Formula, Symmetry, Case, Theory, Remark, Result
amorphous 39.6Y2O3-56.1HfO2-4.3La2O3 (mol%), -, -, ML-r2SCAN with HSE06's shift, a learned potential made the glass; this method failed a lab check, estimated band gap energy by the Tauc method 5.5 eV
In3Nb7HfO4F34, "Cmc2_1, orthorhombic", -, ML-r²SCAN, -, static dielectric constant 15
NaLiAu4, F-43m, (331) surface, ML-r²SCAN, -, workfunction 4.0 eV
monolayer SnO on 1T-TaSe2, -, -, ML-r2SCAN+rVV10 with HSE06 band edges, this method failed a lab check, Schottky barrier Φn 2.7 eV
amorphous Co76Ge24 oxynitride with 9% N, -, -, ML-r2SCAN+rVV10, a learned potential made the glass, tensile modulus 94 GPa
TcTlLiBr6, "P-31c, trigonal", -, ML-r2SCAN+rVV10, -, formation enthalpy -0.9 eV per atom
amorphous 57.5Al2O3-42.5SrO (mol%), -, -, ML-r2SCAN+rVV10, a learned potential made the glass, formation energy relative to the pure elements -3.3 eV per atom
tetragonal Nb4O5(100) covered by cubic ZnSe(110), -, -, ML-r2SCAN+rVV10, this method failed a lab check, W_sep 1.7 J/m²
AuK5P2, "P6_3/mmc, hexagonal", Tb_K, ML-HSE, further charges may be stable; 4f levels left out, transition level ε(+/0) measured from the VBM 1.0 eV
Fm-3m Mg2Si(110) on R-3 CaSnF6(11-20), -, -, ML-r2SCAN+rVV10 with HSE06 band edges, -, valence band step from CaSnF6 to Mg2Si 7.0 eV
amorphous Co50Mg22Nb23H5 (mass density 2.179 g cm⁻³), -, -, ML-r2SCAN+rVV10, a learned potential made the glass, formation energy relative to the pure elements 0.2 eV per atom
Bi3PbTl4, "I4/mcm, tetragonal", -, ML-r²SCAN, -, estimated bandgap energy 0.0 eV